K replacing Ba in Ba3Al14O24 (Cm, #8) (at the allowed chemical potentials that minimize its formation energy) was studied in ML-r2SCAN with HSE06 band edges (remark: further charges may be stable), where its ΔHf (EF = E_VBM + Eg/2) equals -0.38 eV.
Within ML-r2SCAN with HSE06 band edges, Ga on Ti's site in TiO2 (P21/c) (in the growth that favours it most) (remark: further charges may be stable) is found to have a ΔHf (EF = E_VBM + Eg/2) of 0.91 eV.